# Output of a DFT surrogate for materials that may not exist

| Compound | Symmetry | Case | Method | Remark | Result |
|---|---|---|---|---|---|
| melt-quenched amorphous yttrium silicon oxide (Si/(Y+Si) = 0.33) | - | - | ML-r2SCAN+rVV10 | a learned potential made the glass | elastic modulus (E) 102 GPa |
| monoclinic Y2Si2Te7 | C2/m, no. 12 | Y vacancy migration, ion charge: 3, path: the easiest | ML-HSE06 on a learned potential's paths | - | E_m 1.0 eV |
| In0.4375Ga0.5625As0.6875P0.3125/In0.75Ga0.25As heterojunction, coherently strained to (110)-oriented In0.5625Ga0.4375Sb | - | - | ML-HSE06 with spin–orbit coupling | this method failed a lab check | valence band offset of the first layer with respect to the second layer 0.1 eV |
| Mo3Si/InAlP2(110) contact | - | - | ML-r2SCAN with HSE06 band edges | this method failed a lab check | electron injection barrier 1.0 eV |
| tetragonal La3Pu3U4Se12 | P-4, no. 81 | - | ML-r2SCAN+rVV10 | - | ω_p 0.6 eV |
| triclinic Ba2Ca4Lu3TlB2Se15 | P-1, no. 2 | - | ML-r2SCAN and r2SCAN+rVV10 | - | static dielectric constant ε_0 16 |
| orthorhombic GaGePO5 | Pnma, no. 62 | - | ML-r2SCAN meta-GGA | - | shear elastic modulus 32 GPa |
| cubic Rb2LiAuF6 | Fm-3m, no. 225 | - | ML-r2SCAN meta-GGA | - | effective mass of a hole (m*_h) 6 m_e |
| trigonal Sc4C | P-3m1, no. 164 | - | ML-r2SCAN meta-GGA | - | E_form -0.3 eV atom⁻¹ |
| orthorhombic KBaNdSi3O9 | P2_12_12_1, no. 19 | - | ML-HSE06 hybrid DFT | 4f levels left out | estimated band gap 6.6 eV |
| rhombohedral B6As(0001) with a trigonal Se(10-10) overlayer | - | - | ML-r2SCAN+rVV10 with HSE06 band edges | - | valence band offset of the film with respect to the substrate 1.6 eV |
| a-SiO2/(Ta,Mg)O_x/a-HfO2 (Ta:Mg = 75:25 in the interlayer) | - | - | ML-r2SCAN meta-GGA | a learned potential made the glass; this method failed a lab check; the HfO2 is largely crystalline | change in threshold voltage -0.16 V |
| monoclinic Cu2ZnSiTeS3 | Cm, no. 8 | substitutional N impurity at the Te site | ML-HSE06 hybrid DFT | further charges may be stable | charge-state transition level (0/-) referenced to the VBM 0.1 eV |
| monoclinic Bi4Ti3S12 | Pc, no. 7 | substitutional Nb impurity at the Ti site | ML-r2SCAN with HSE06 band edges | further charges may be stable | charge-state transition level (0/-) referenced to the VBM 1.5 eV |
| C4H2Cl2O3 | P-1 | - | ML-r2SCAN meta-GGA | - | E_form -0.6 eV atom⁻¹ |
| NaMgInP2 | P3m1 | temperature: 300 | ML-r2SCAN meta-GGA | - | direction-averaged phonon thermal conductivity of the isotopically pure crystal at room temperature from the Boltzmann transport equation with r2SCAN 2.9 W/(m·K) |
| cubic Ca3PN(100) with a tetragonal Bi2MgO6(101) overlayer | - | - | ML-r2SCAN+rVV10 | this method failed a lab check | interfacial work of separation 3.0 J/m2 |
| LuNiC | P4/mmm | - | ML-r2SCAN meta-GGA | - | shear elastic modulus 75 GPa |
| melt-quenched amorphous Hf-Ti-Zr-O (cation ratio Hf:Ti:Zr = 78:18:4) | - | - | ML-r2SCAN+rVV10 | a learned potential made the glass | energy of formation ΔE_f -3.7 eV atom⁻¹ |
| a-Zr–Nb–Ta (75 at.% Zr, 17 at.% Nb and 8 at.% Ta) | - | - | ML-r2SCAN meta-GGA | a learned potential made the glass | mass density 7.4 g cm⁻³ |
| NaTa0.25Nb0.75O3/La0.5Bi0.5InO3 heterojunction, coherently strained to (001)-oriented PbTiO3 | - | - | an ML model of a dielectric-dependent hybrid with spin–orbit coupling | this method failed a lab check | valence band offset of the first layer with respect to the second layer -0.7 eV |
| tetragonal Ag2GaAlSe4 | I-4, no. 82 | - | ML-HSEsol | - | static dielectric constant ε_0 9 |
| melt-quenched amorphous AlSiYON (20.5 at.% Al, 13.1 at.% Si, 7.4 at.% Y, 41.4 at.% O and 17.7 at.% N) | - | - | ML-HSE06 hybrid DFT | a learned potential made the glass | estimated E_gap (incl. tail states) 4.3 eV |
| Hf2V3Si4 | P21/c | - | ML-r2SCAN meta-GGA | - | ω_p 2.7 eV |